Surrogate-model predictions for materials that may not exist:

Within ML-r²SCAN+rVV10, C9H7NO4 (#4) is found to have an estimated E_gap of 2.6 eV.
Within ML-r²SCAN, Nd3GaAsSe (0 0 1) (#71) is found to have an E_ads of COOH (r2SCAN) of -1.6 eV.
Within ML-r²SCAN, the amorphous SiO2–largely disordered CdPt interface (remark: a learned potential made the glass; this method failed a lab check) is found to have a gate electrode EWF of 4.2 eV.
MgSc2Te4 (#62) was studied in ML-r²SCAN, where its electron effective mass m* equals 0.7 mₑ.
a film of P63/mmc SrAgP(10-10) on C2/m Ga2O3(100) was studied in ML-r²SCAN+rVV10 with HSE06 band edges, where its VBO (SrAgP − Ga2O3) equals 4.1 eV.
Within ML-r²SCAN+rVV10, the TiTe2–1L-ZrSe2 interface is found to have an unrelaxed work of separation W_sep of 0.3 J/m².
the β-Al1.25In0.25Ga0.5O3/β-(In0.125Ga0.875)2O3 heterojunction, (001) orientation, at the in-plane lattice constant of β-AlIn0.5Ga0.5O3 was studied in an ML model of a dielectric-dependent hybrid+SOC (remark: this method failed a lab check), where its VBO (β-Al1.25In0.25Ga0.5O3 − β-In0.25Ga1.75O3) equals -0.2 eV.
O_i in xenotime erbium phosphate was studied in ML-r²SCAN with HSE06 band edges (remark: further charges may be stable; 4f levels left out), where its (+/0) level relative to the valence band maximum equals 1.0 eV.
the Ta(110)–1L-SnS2 interface was studied in ML-r²SCAN+rVV10 with HSE06 band edges (remark: this method failed a lab check), where its Schottky barrier height for electrons equals 1.1 eV.
Within ML-r²SCAN+rVV10, Si0.883N0.117:H glass (23 at.% H, ρ = 2.279 g/cm³) (remark: a learned potential made the glass) is found to have a Young's modulus of 100 GPa.
Within ML-r²SCAN+rVV10, Ge–As–Se glass (37 at.% Ge, 35 at.% As and 28 at.% Se) (remark: a learned potential made the glass) is found to have a ΔEf of 0.0 eV atom⁻¹.
Within ML-r²SCAN, BeNi7As8Ru7Rh (#123) is found to have a shear elastic modulus of 81 GPa.
the TaC(100)–1L-MoSSe (Se side down) interface was studied in ML-r²SCAN+rVV10, where its unrelaxed work of separation W_sep equals 0.6 J/m².
Within ML-r²SCAN+rVV10, amorphous C57B16N17Si10 at 2.689 g/cm³ (remark: a learned potential made the glass) is found to have a Young's modulus of 307 GPa.
ErCuW2O8 (#2) was studied in ML-HSE06, where its high-frequency relative permittivity equals 4.5.
Within ML-r²SCAN+rVV10, C16H15FO4 (#2) is found to have a hole effective mass mp* of 12 mₑ.